These calculated values have been blurred a little, so none is exact.

Note that the approximate r²SCAN+rVV10 with HSE06 band edges CBM of InGaAs₂ relative to La₂O₃ for InGaAs₂ (112) (P-4m2) [zincblende (110)] on top of La₂O₃ (110) (Ia-3) is about -1.25 eV.
For a W₀.₂₅Mo₀.₇₅Se₂/PtSe₂ heterobilayer (remark: this method failed a lab check: barrier for holes), the approximate r²SCAN+rVV10 with HSE06 band edges VBM of PtSe₂ relative to Mo₀.₇₅W₀.₂₅Se₂ is about -0.08 eV.
In the case of SrBi₂O₄ (100) (C2/m) on top of Li₃N (10-10) (P6/mmm), the ideal work of separation (W_sep) from approximate r²SCAN+rVV10 is about 0.2 J/m2.
[approximate r²SCAN] The association energy for (Al(Si)–Y(Zr))²⁻ formed from Al(Si)¹⁻ + Y(Zr)¹⁻ (positive means attraction) for Al on Si's site next to Y on Zr's site in ZrSiO4 (I41/amd) is about -0.16 eV.
The (0/3-) defect level above the top of the valence band for a complex of an Al atom occupying a Sc lattice site and a Sc vacancy defect in cubic scandium oxide (Ia-3), according to approximate r²SCAN, is 1.52 eV.
For reference, the approximate HSE metastable (1+/0) defect level below the bottom of the conduction band for a complex of a C atom occupying an O lattice site and a Ti atom occupying a Hf lattice site in monoclinic hafnium oxide is 2.3 eV.
For the energy per unit area to separate the interface into unrelaxed slabs for Ag (100)/1L ZrNCl, the approximate r²SCAN+rVV10 value is about 0.55 J/m2.
Q: What is the approximate r²SCAN+rVV10 energy per unit area to separate the interface into unrelaxed slabs for AuIn₂ (111)/1L Bi₂Te₃? A: 0.82 J/m2.
Approximate HSE predicts the migration barrier in the (0 0 1) plane for interstitial Cu diffusion in LiTaO₃ (lithium tantalate) (R3c, rhombohedral, charge state +2, unpaired electrons: 1) to be about 0.9 eV.
The approximate r²SCAN+rVV10 with HSE06 band edges data give the VBM of MoO₃ relative to CaI₂ for a CaI₂/MoO₃ heterobilayer (remark: this method failed a lab check: barrier for holes) as -2.16 eV.
Based on approximate r²SCAN+rVV10, the energy per unit area to separate the interface into unrelaxed slabs for Co (0001)/1L phosphorene (remark: the sheet didn't stay whole) is estimated at 3.5 J/m2.
Estimated GB segregation energy E_seg per defect for a 2-fold supercell of the Σ5(210) copper grain boundary with carbon segregated to interstitial position 2 and the host atom at the spacious site removed (approximate r²SCAN (Ansatz, on a learned potential's structure, mesh ang: 32)): -0.23 eV.
The approximate r²SCAN result for the impurity segregation energy (interface minus bulk In₀.₅Al₀.₅P) of In₀.₅Al₀.₅P on In₀.₅Ga₀.₅P(001) with Cu incorporated interstitially at the interface (at a coverage of 0.78 × 10¹⁴ atoms cm⁻²) is 0.01 eV.
With the approximate r²SCAN functional, the free energy change per solute atom on segregation from the bulk to grain boundaries for Al dissolved in Au at 700 K works out to -0.11 eV.
Turning to HgCdTe₂ (001) (P-4m2) [zincblende (100)] on top of BaSe (100) (Fm-3m), the approximate r²SCAN+rVV10 ideal work of separation (W_sep) amounts to 0.37 J/m2.
Within the approximate HSE approximation, the association energy for E_F at the VBM (positive means attraction) for As on N's site next to Ca on Ga's site in wurtzite GaN (P63mc) (remark: As_N–Ca_Ga(+4) can rearrange into a lower defect; As_N–Ca_Ga(+4) may not be converged; As_N–Ca_Ga can rearrange into a lower defect; the host may rearrange around As_N–Ca_Ga(+4)) takes the value 1.40 eV.
Here the impurity segregation energy (interface minus bulk Al₀.₂₅Ga₀.₇₅As) for phosphorus substituted for arsenic at the interface of Al₀.₂₅Ga₀.₇₅As grown on GaAs(001) (at a coverage of 1.56 × 10¹⁴ atoms cm⁻²) is given by approximate HSE as -0.03 eV.
